Estimates, from a fitted model

ML-estimated melting temperature T_m [kelvin]:
Ca6Ge23 = 901
Tl2InGaP4 = 1029
Pd3K2S2 = 1029
Cd3Co2Ti = 1066
Hf3.95Ti0.05N5 = 2761
K0.06Cs0.94Cl = 889
P21/c Sn2SiO4 = 1071
Pb0.4Sn0.6Se = 1145
Rb5AlGa2Cl14 = 631
K3PrBr6 = 914
KSeOBr = 552
Rb6GeTe3Se2 = 924
YPb = 1717
sulfur monoxide = 289
Ag3VTe4 (P-43m, cubic) = 837
TcAgS4 = 1021
Li7LaBe2F14 = 876
Nb5W2 = 2628
Cu3As2O = 979
NaGeN = 1080
BCCl4 = 315
P63/mmc ZrPd2 = 1803
TmTlCdSb2 = 1122
Er2Ni6Ag2Sn5 = 1332
WSi = 2453
Eu0.18Mg0.82F2 = 1400
AsCl3O = 288
V11Ge10 = 1646
Cl3O5 = 244
AuTi2 = 1640
Rb3ZnBr5 = 785
Zn3SO6 = 1330